Surrogate-model predictions

| crystal | method | remark | interface separation energy [J/m²] |
|---|---|---|---|
| K(110) (Im-3m) on a KLaS2(10-14) (R-3m) substrate | ML-r²SCAN+rVV10 | this method failed a lab check: work of separation | 0.33 |
| Zr(0001) (P6_3/mmc) on a CsBr(110) (Pm-3m) substrate | ML-r²SCAN+rVV10 | this method failed a lab check: work of separation | 0.64 |